compound; functional; valence offset (film less substrate) [eV]
P-3m1 Hf2N2S(0001) on P63/m Si3N4(0001), fit 2; ML-r2SCAN+rVV10 with HSE06 band edges; 0.08
Fm-3m BaF2(111) on Fm-3m BaTe(100); ML-r2SCAN+rVV10 with HSE06 band edges; -5.02
I4/m XeIF7(110) on Pnma Sr2Sn(100); ML-r2SCAN+rVV10 with HSE06 band edges; -2.94
cubic LaAlO₃(110)/SiS₂(010) heterostructure; ML-r2SCAN+rVV10 with HSE06 band edges; -0.16
SrIn₂O₄(001)/MgIn₂S₄(100) heterostructure; ML-r2SCAN+rVV10 with HSE06 band edges; -0.82
CaO(100)/AgYTe₂(101) heterostructure; ML-r2SCAN+rVV10 with HSE06 band edges; -1.33
Ba₂PbO₄(001)/TiPtSn(110) heterostructure; ML-r2SCAN+rVV10 with HSE06 band edges; -2.33
YN(100)/rhombohedral InSe(0001) heterostructure; ML-r2SCAN+rVV10 with HSE06 band edges; 1.11
Fdd2 PdF4(100) on P63/mmc MoSe2(0001); ML-r2SCAN+rVV10 with HSE06 band edges; -1.84
cubic ZnS(110)/SrBi₂Ta₂O₉(100) heterostructure; ML-r2SCAN+rVV10 with HSE06 band edges; 1.61
Ag₃PS₄(010)/Rb₂ZnCl₄(001) heterostructure; ML-r2SCAN+rVV10 with HSE06 band edges; 2.00
NaLuS₂(0001)/MgTiO₃(0001) heterostructure; ML-r2SCAN+rVV10 with HSE06 band edges; 1.94